ML estimates for materials that may not exist (not calculations).

ML-r²SCAN+rVV10 gives PdN2F2 in C2/m a me* of 4.2 m0.